All values below are estimates from a machine-learned model of what the named method would give, not calculations or measurements. Some random noise has been added.

In ML-estimated HSE, the E_b (neutral pair from neutral constituents, positive means attraction) associated with As on N's site next to interstitial Cr in beta-Si3N4 (P63/m) is 0.5 eV.
We consider the PdIn (CsCl type)/Ge(001) interface with the Fe_i defect (remark: an idealized interface), for which the ML-estimated r²SCAN bulk-to-interface segregation energy is about -2.0 eV.
Note that the ML-estimated HSE total vacancy-dopant binding energy for the vacancy-dopant cluster SnSiV in diamond-cubic Ge (Fd-3m) (remark: all defects neutral) is 0.6 eV.
Method: ML-estimated r²SCAN; property: interface segregation energy; structure: TaC on Ge(110) with interstitial W at the interface (remark: an idealized interface); value: -3.72 eV.
What does ML-estimated HSE give for the E_bind (neutral pair from neutral constituents, positive = bound) of substitutional Cr on the Ge site neighboring interstitial C (Cr_Ge–Cᵢ) in zinc-blende Si₀.₅Ge₀.₅ (alloy in an ordered configuration)? about 3.0 eV.
The relaxed work of separation (impurity left on the energetically preferred surface) that ML-estimated r²SCAN assigns to Tl(0001) on MoB2(01-12) with B at 0.42 monolayer coverage trapped beneath the film (remark: not checked against measurements) is about 1.12 J/m^2.
For reference, the ML-estimated HSE binding energy Eb (neutral defects, energy released on pairing) for Cd on Hf's site next to P on O's site in HfO2 (Pca21) is 3.01 eV.
The entry for an extra Nb atom between lattice sites bound to a vacancy whose nearest neighbours include four Se in diamond cubic Si (Fd-3m) (remark: all defects neutral) records the ML-estimated HSE incremental interstitial binding energy as 0.82 eV.
